Estimated by a model fitted to DFT

compound; method; remark; interfacial cleavage energy [J/m²]
Al(111) on a GaPO4(01−12) substrate; ML-estimated r2SCAN+rVV10; this method failed a lab check: a work of adhesion's change between two substrates; 1.35